Estimated by a model fitted to DFT

{"formula": "wurtzite AlN", "case": "Fe on Al's site next to Zn on Al's site", "xc": "ML-estimated HSE06", "remark": "shallow levels aren't counted", "(0/-1) level measured from the valence band maximum [eV]": 1.15}
{"formula": "diamond-cubic germanium", "case": "defect pair of substitutional S and interstitial vanadium", "xc": "surrogate DFT-HSE06", "remark": "shallow levels aren't counted", "ε(0/+1) − E_v [eV]": 0.6}
{"formula": "4H-SiC", "sg": "P63mc", "case": "Ca substituting for C next to one F atom in an interstitial position", "xc": "surrogate HSE06", "remark": "shallow levels aren't counted", "transition level above valence band (-2/-3) [eV]": 2.91}
{"formula": "monoclinic HfO2", "case": "fluorine atom at an interstitial site beside an I_O substitution", "xc": "ML-predicted HSE06", "remark": "shallow levels aren't counted", "+4/+2 level relative to the VBM [eV]": 0.73}
{"formula": "wurtzite GaN", "sg": "P63mc", "case": "Ta on the Ga sublattice directly beside one Al atom in place of a host Ga atom", "xc": "surrogate HSE06", "remark": "shallow levels aren't counted", "transition level above valence band (+2/+1) [eV]": 2.5}
{"formula": "c-Si", "case": "palladium substituting for silicon next to an oxygen interstitial", "xc": "ML-predicted HSE06", "remark": "shallow levels aren't counted", "position of the 0/-1 level above the VBM [eV]": 0.94}
{"formula": "Hf0.5Zr0.5O2 in hafnia's polar orthorhombic form, with Hf and Zr in alternate (001) planes", "case": "nearest-neighbour configuration of a single Mn atom replacing Zr and one Re atom in place of a host Zr atom", "xc": "ML-predicted HSE06", "remark": "shallow levels aren't counted", "-1/-2 level, VBM-referenced [eV]": 3.89}
{"formula": "rhombohedral LaAlO3", "sg": "R-3c", "case": "K on Al's site next to P on La's site", "xc": "ML-estimated HSE06", "remark": "shallow levels aren't counted", "+2/0 charge-state transition energy above the VBM [eV]": 1.27}
{"formula": "β-Si3N4", "sg": "P63/m", "case": "C atom at an interstitial site next to a Mn_i interstitial", "xc": "estimated HSE06", "remark": "shallow levels aren't counted", "location of ε(0/-1) above the valence band edge [eV]": 3.48}
{"formula": "β-Ga2O3", "case": "1NN complex of Mo on the Ga sublattice with the Ti-on-Ga substitution", "xc": "ML-predicted HSE06", "remark": "shallow levels aren't counted", "+1/0 thermodynamic level (from VBM) [eV]": 3.53}
{"formula": "monoclinic ZrO2", "case": "Mg on Zr's site next to interstitial C", "xc": "ML-predicted HSE06", "remark": "shallow levels aren't counted", "-1/-2 level relative to the VBM [eV]": 3.7}
{"formula": "cubic BN", "case": "P on N's site next to Sr on B's site", "xc": "surrogate HSE06", "remark": "shallow levels aren't counted", "position of the +1/0 level above the VBM [eV]": 2.19}
{"formula": "alpha-quartz SiO2", "sg": "P3221", "case": "V_Si vacancy next to a Cu interstitial", "xc": "estimated HSE06", "remark": "shallow levels aren't counted", "transition level above valence band (-1/-2) [eV]": 5.02}
{"formula": "theta-Al2O3", "sg": "C2/m", "case": "first-neighbour pair formed by substitutional Si on the Al site and a single C interstitial", "xc": "surrogate HSE06", "remark": "shallow levels aren't counted", "ε(+1/0) − E_V [eV]": 4.06}